A fitted model's guesses for materials that may not exist (not first-principles results).

| Compound | Space group | System | Theory | Ionization potential [eV] |
|---|---|---|---|---|
| Cu2ZnCS4 | P21/m | (100) slab | ML-r2SCAN+rVV10 | 5.12 |
| C13H14N2O3 | P-1 | (-111) slab | ML-r2SCAN+rVV10 | 5.36 |